These calculated values have been blurred a little, so none is exact

crystal, case, theory, remark, result
monoclinic HfO2, "Mg_i migration, doubly positive", approximate r2SCAN, -, migration barrier (within the (-1 0 2) plane) 2.36 eV
4H-SiC, complex formed by a Si-site vacancy and As incorporated on the Si sublattice, approximate HSE06, As_Si–v_Si(0) can rearrange into a lower defect; As_Si–v_Si can rearrange into a lower defect, transition level above valence band (0/-1) 1.86 eV